Estimates, from a fitted model

# ML-estimated bandgap [eV]
EuMoS3 | 0.63
Mg1.94Cd1.06P2 | 1.74
GaHgAlS4 | 3.07
BeSiAg2S4 | 3.54
MnSe9 | 1.65
Lu0.6Sc0.4PO4 | 7.13
K3PrI6 (Fm-3m, no. 225) | 3.59
Sn3SI3Br0.97Cl0.03 | 1.95